Machine-learning estimates, not calculations

{"compound": "hafnium oxide HfO2", "space_group": "Pca21, orthorhombic", "system": "Se_{O}–F_{O} pair", "method": "ML-predicted DFT-HSE06", "binding energy E_b for (F_{O}-Se_{O})⁵⁺ formed from F_{O}⁺ + Se_{O}⁴⁺ (positive means attraction) [eV]": -0.44}
{"compound": "3C-SiC", "system": "P_{Si}–Be_{Si} pair", "method": "ML-predicted DFT-HSE06", "remark": "shallow levels aren't counted", "E(0/−) - E_VBM [eV]": 0.82}
{"compound": "theta-Al2O3", "space_group": "C2/m, monoclinic", "system": "Zr_{Al}–Hf_{Al} pair", "method": "estimated DFT-HSE06", "binding energy E_b for (Hf_{Al}-Zr_{Al})⁰ formed from Hf_{Al}⁰ + Zr_{Al}⁰ (positive means attraction) [eV]": 1.22}
{"compound": "hexagonal GaN", "system": "C_{i}–N_{Ga} pair", "method": "ML-predicted DFT-HSE06", "remark": "shallow levels aren't counted", "E(0/−) - E_VBM [eV]": 2.9}